# Estimates from a network trained on simulations

According to ML-r2SCAN meta-GGA, Co2MnMg (P63/mmc, no. 194) has a plasma frequency ωp of 4.42 eV.